Surrogate-model predictions

Crystal	Theory	Work per unit area to separate the interface into two free surfaces [J m⁻²]
Fm-3m CoSi2(111) on Fm-3m Cu(110)	ML-r²SCAN+rVV10	3.1
Fm-3m Na2S(111) with a R-3m BaSiF6(11-20) overlayer	ML-r²SCAN+rVV10	0.4